# A fitted model's guesses for known or invented materials (not simulated directly)

With ML-r²SCAN, we obtain for triclinic C2FO2Rb (space group P-1) a static dielectric constant κ of 4.68.
With ML-r²SCAN+rVV10, we obtain for 1L BiOBr contacted by ZrC(100) a work per unit area to rigidly separate the interface of 0.38 J/m².
With ML-r²SCAN+rVV10, we obtain for the hexagonal NbSe2(0001)/cubic Nb(100) interface (remark: this method failed a lab check) a work of interfacial separation of 2.67 J/m².
Calculations on monoclinic GaLi4Mg2Sn (space group P21/m) with ML-r²SCAN yield a free-carrier plasma frequency of 4.31 eV.
With ML-r²SCAN, we obtain for the tetragonal AlCu5Zn4(102) surface (space group P4/mmm) a surface energy of 1.34 J/m².
With ML-r²SCAN, we obtain for orthorhombic BaCa2Ge4 (space group Immm) an estimated E_gap of 0.00 eV.
Calculations on the tetragonal Cu2F3GeRbS2(100) surface (space group P-4) with ML-r²SCAN yield a surface energy of 0.25 J/m².
Calculations on a Mg3Al/amorphous ZrO2 gate stack with ML-r²SCAN (remark: a learned potential made the glass) yield an unrelaxed Wad of 2.02 J/m².